Rough figures, taken from calculations and perturbed at random.

We report the approximate r²SCAN+rVV10 interface separation energy for MgNb2O6(010) (Pbcn)/Al2O3(01-12) (R-3c) as about 1.9 J/m².
The value we adopt for the approximate hybrid DFT (HSE06) pairing energy (neutral defects, isolated defects minus complex) of a complex of a C-on-B substitution and a Be-on-B substitution in h-boron nitride is 3.7 eV.
For the highest saddle-point energy for solute jumps for O-vacancy-assisted migration of O-site C in bixbyite yttrium sesquioxide (neutral), the approximate hybrid DFT (HSE06) value is 2.9 eV.
For the CBO (C relative to Y2GeO5) for a C(100) (Fd-3m)/Y2GeO5(110) (C2/c) stack, the approximate r²SCAN+rVV10 with HSE06 band edges value is 2.60 eV.
System: S in place of Ge or Si at the interface of Ge on Si(001) (1.69×10¹⁴ per cm²); functional: approximate DFT (r2SCAN); ΔE (substituting for Ge in Ge atomic layer 2, relative to the main interface site): about 0.08 eV.
At the approximate r²SCAN+rVV10 with HSE06 band edges level, the CBO (ZrSSe relative to Mo0.25W0.75Se2) for 1L-ZrSSe/1L-MoxW1−xSe2 (x = 0.25) is -1.1 eV.
For Ni-vacancy-assisted migration of Ni-site vanadium in orthorhombic nickel monosilicide (remark: The search reached its limit of time before it had tried every likely hop, so a lower path is likelier than usual), the highest saddle-point energy for solute jumps at the approximate DFT (r2SCAN) level of theory is about 1.46 eV.
Method: approximate DFT (r2SCAN); property: ΔE_seg (bulk Si → interface); structure: Br as an interstitial at the interface of Si0.75Ge0.25 on Si(001) (1.69×10¹⁴ per cm²) (remark: the alloy is an ordered stand-in); value: about -0.2 eV.
If approximate DFT (r2SCAN) is used for interstitial copper at the interface of Si0.5Ge0.5 grown on (001)-oriented germanium (1.55·10¹⁴ at./cm²) (remark: another sort of site lies lower; the alloy is an ordered stand-in), the resulting partition energy ΔE_part (Si0.5Ge0.5 − Ge) is about -0.5 eV.
In approximate hybrid DFT (HSE06), the (2-/4-) transition level above the valence band associated with a complex of the H interstitial and a La vacancy in hexagonal lanthanum sesquioxide is 3.6 eV.
Note that the approximate DFT (r2SCAN) upper limit on E_mig for 3D diffusion for Zr-vacancy-assisted migration of Zr-site Ga in monoclinic zirconium(IV) oxide (-5 charge state) (remark: The guest and the vacancy have formal charges of one sign, so they may repel, and be kept together only by the definition) is about 2.94 eV.
Here the dopant energy at the interface relative to that in bulk Al0.25Ga0.75As for beryllium sitting on aluminum or gallium sites where the Al0.25Ga0.75As layer meets the underlying GaAs(001) (0.78·10¹⁴ at./cm²) is given by approximate DFT (r2SCAN) as about 0.00 eV.
With exchange and correlation described by approximate DFT (r2SCAN), the segregation energy per point defect for a Σ17(410) grain boundary in Rh with N in hole 1 and O in hole 3 and its roomy atom taken out and N for its tight atom is about -1.5 eV.
Turning to beryllium sitting on aluminum or indium sites where the In0.5Al0.5As layer meets the underlying InP(001) (1.43·10¹⁴ at./cm²), the approximate DFT (r2SCAN) dopant energy at the interface relative to that in bulk In0.5Al0.5As amounts to -0.1 eV.
Using approximate DFT (r2SCAN), we find that the energy of the lowest-lying structure found with net charge 0 and pair distance 4.4 Å, referenced to the closest pair for a complex of a P-on-Si substitution and a B-on-C substitution in 4H-carborundum is 0.9 eV.
With approximate DFT (r2SCAN), the [0 0 1] migration barrier for interstitial In (In_i) diffusion in rutile germanium(IV) oxide (+3 charge state) (remark: In r2SCAN a form with the displaced host atom further from the guest, or the host further rearranged, lies up to 0.5 eV below the lowest compact form) is 1.14 eV.
